Surrogate-model predictions

W-terminated W₂B (001) with a Rh (001) overlayer; ML-predicted r2SCAN+rVV10 (remark: this method has passed no lab check, and failed one on pairs that react); work of separation: 6.66 J/m²
TaB (010) [Cmcm] deposited on In (110) [I4/mmm]; ML-predicted r2SCAN+rVV10; work of separation: 3.17 J/m²
NiSb (0001) [P6₃/mmc] deposited on V₂AlC (0001) [P6₃/mmc]; ML-predicted r2SCAN+rVV10; work of separation: 4.38 J/m²
ScNi₂ (110) [Fd3̄m] deposited on Na (110) [Im3̄m]; ML-predicted r2SCAN+rVV10; work of separation: 1.51 J/m²